Machine-learning estimates, not calculations

1T-PdTe2(0001)/hexagonal NbN(10-10) interface
functional: ML-estimated r2SCAN+rVV10
work of separation: 0.5 J/m²

orthorhombic BaCO3(100)/tetragonal Si3Ge(210) [diamond structure (310)] interface
functional: ML-estimated r2SCAN+rVV10
work of separation: 0.8 J/m²

cubic LaAlO3(110)/monoclinic HfSe3(10-1) interface
functional: ML-estimated r2SCAN+rVV10
work of separation: 0.8 J/m²

hexagonal LaCu2(10-10)/fcc Pt(111) interface
functional: ML-estimated r2SCAN+rVV10
work of separation: 4.1 J/m²

cubic ZrN(100)/cubic RbCaF3(110) interface
functional: ML-estimated r2SCAN+rVV10
remark: this method failed a lab check: work of separation
work of separation: 0.9 J/m²

cubic LaPd3(111)/rhombohedral Ni3Se2(01-12) interface
functional: ML-estimated r2SCAN+rVV10
work of separation: 1.4 J/m²

orthorhombic Ag2O3(010)/rhombohedral MnTiO3(01-12) interface
functional: ML-estimated r2SCAN+rVV10
work of separation: 2 J/m²

AlB2-type ThNi2(10-11)/cubic Mo3Ga(100) interface
functional: ML-estimated r2SCAN+rVV10
work of separation: 3.8 J/m²

cubic Si(110)/cubic ZnAl2O4(110) interface
functional: ML-estimated r2SCAN+rVV10
work of separation: 1.6 J/m²

Pm-3m YZn(110) on P4/mmm TiAl(110)
functional: ML-estimated r2SCAN+rVV10
work of separation: 2.5 J/m²

I4/mcm Mo2B(001) on P63/mmc Ta2GaC(0001)
functional: ML-estimated r2SCAN+rVV10
work of separation: 5.5 J/m²

Sc(0001)/CuAl2-structured Ni2B(101)
functional: ML-estimated r2SCAN+rVV10
remark: this method has passed no lab check, and failed one on pairs that react
work of separation: 4.5 J/m²